Task: estimate the ML model of a learned potential result for glassy S₀.₅Ge₀.₂As₀.₁₆Ga₀.₁₄.
Answer: ρ_mass 3.49 g cm⁻³

Task: estimate the ML model of a learned potential result for glassy silicon titanium yttrium oxynitride (Si₀.₅₄Ti₀.₄₂Y₀.₀₄O₁.₃₄₄N₀.₄₂₄).
Answer: ρ_mass 3.26 g cm⁻³

Q: What does an ML model of a learned potential give for amorphous Ge41Ga16Si3S40?
A: The ρ_mass is 3.82 g cm⁻³.

Task: estimate the ML model of a learned potential result for glassy Te₀.₃₇Sb₀.₃₂Se₀.₃₁.
Answer: ρ_mass 5.65 g cm⁻³

Task: estimate the ML model of a learned potential result for glassy lanthanum silicon aluminum oxynitride (La₀.₃₉Si₀.₃₃Al₀.₂₈O₁.₁₁N₀.₃₇).
Answer: ρ_mass 4.47 g cm⁻³

Task: estimate the ML model of a learned potential result for glassy silicon aluminum yttrium oxynitride (Si₀.₅₇Al₀.₃₃Y₀.₁O₁.₂₁₁N₀.₃₈₃).
Answer: ρ_mass 2.96 g cm⁻³

Q: What does an ML model of a learned potential give for glassy Te₀.₃₇Se₀.₃₅Ga₀.₁₂As₀.₁Ge₀.₀₆?
A: The ρ_mass is 4.93 g cm⁻³.

Q: What does an ML model of a learned potential give for glassy Si₀.₅₅La₀.₃₇Sr₀.₀₈O₁.₇₃?
A: The ρ_mass is 4.15 g cm⁻³.

Task: estimate the ML model of a learned potential result for glassy S₀.₇₅As₀.₁₇Si₀.₀₄Se₀.₀₄.
Answer: ρ_mass 2.42 g cm⁻³

Q: What does an ML model of a learned potential give for glassy Se₀.₅₅As₀.₄₅?
A: The ρ_mass is 4.25 g cm⁻³.

Q: What does an ML model of a learned potential give for glassy Al₀.₅₇Ga₀.₃₂Sc₀.₁₁Ox?
A: The ρ_mass is 3.50 g cm⁻³.

Task: estimate the ML model of a learned potential result for amorphous As38Ge10Se52.
Answer: ρ_mass 4.20 g cm⁻³